crystal; symmetry; case; theory; remark; result
ErTa(CN)8·4H2O; P4/nmm; -; ML-r2SCAN+rVV10; -; hole effective mass 4.5 m₀
Al3 Pt7; Pmmm; -; ML-r²SCAN; -; bulk resistivity at room temperature 31.9 μΩ·cm
Ir2 Li1 Mn2; Pmn2_1; neutral point defect V(Mn), Mn-rich growth conditions; ML-r²SCAN; -; formation enthalpy 2.10 eV
B2 ErMg(110) on an orthorhombic PbBr2(001) substrate; -; -; ML-r2SCAN+rVV10; this method failed a lab check; work of separation 1.42 J m⁻²
Ag(100)/1L SnSe2 contact; -; -; ML-r2SCAN+rVV10 with HSE06 band edges; this method failed a lab check; electron Schottky barrier 0.01 eV
LuMnGe; Immm; -; ML-r²SCAN; -; estimated bandgap 0.00 eV
B1 Rb1 Se2; I4/mcm; -; ML-DD-r2SCANH with spin-orbit coupling; -; estimated bandgap 3.90 eV
(001)-oriented As2 O7 Sn1 surface; P-1; from the bulk band edges; ML-HSE; -; ionization potential 9.97 eV